# A fitted model's guesses for materials that may not exist (not calculations)

ML-r²SCAN+rVV10 run on CaHf7Bi8Te8 [Cmmm] finished: estimated electronic band gap = 0.0 eV
ML-r²SCAN+rVV10 run on Ba2PaS4 [Pba2] finished: estimated electronic band gap = 0.4 eV